Approximate values from a learned model for possibly hypothetical materials (not simulated directly).

compound  space group  system  method  heat of solution with respect to the pure elemental solute [eV]
Ni  P4132, #213  dilute limit of Pd doping  ML-r2SCAN  0.28